Estimates, from a fitted model

# ML-estimated Debye characteristic temperature [K]; ML-estimated volume per atom V₀ [Å³]; ML-estimated bulk modulus [GPa]; ML-estimated rigidity [gigapascals]
Ir0.364Sm0.546Se2 | 223, 22, 79, 36
BaNi4As12 | 315, 18.6, 95, 52
DySnRu | 268, 21, 110, 53
Sn2Bi | 142, 30, 46.2, 16
GdAuF (P-62m) | 222, 18.6, 93, 36
SrCrTeO6 | 413, 13.5, 99, 46
TbCoB2 | 523, 11.9, 167, 110
Br2Ni0.93Co0.07 (I4/mcm) | 165, 25, 20.2, 11
ZnNi2As2 | 282, 14.7, 108, 36
LuSn2Ru | 245, 21, 107, 47
PrSb2Ni2 | 267, 19.4, 93, 42
Rh15Ir2Se15 | 270, 17.0, 139, 50
La3Al4V4 | 298, 21, 78, 38
Ag2SnF6 | 197, 14.9, 41.0, 12
BaTl2P2 (I4/mmm) | 182, 28, 35.1, 22
Mn2P12Pt | 582, 15.5, 124, 100
Sn1.9Bi0.1Au | 162, 24, 75, 19
Hf3AlC | 355, 17.3, 143, 100
TaTiZr | 183, 19.7, 113, 28
SmGa2Ni3 | 374, 15.3, 120, 62
Zn2HgS3 | 251, 21, 70, 26
Ta0.98Zr0.02 | 256, 18.2, 195, 68
VFe2Ge | 471, 11.8, 190, 90
Au0.11Pd0.89Te2 | 207, 24, 62, 26
Rb6MgSe4 | 155, 37, 19.4, 8
FeAsS3 | 265, 20, 32.9, 19
Ta0.96Lu0.04 | 258, 18.5, 195, 69
SmRuSb3 | 241, 24, 88, 45
HfSiRh | 341, 15.6, 193, 100
Li3Mg2SbO6 | 637, 9.4, 109, 73
Zn3(PbSe)2 | 165, 24, 47.1, 18
Sr2CuTe0.07W0.93O6 | 362, 12.4, 140, 57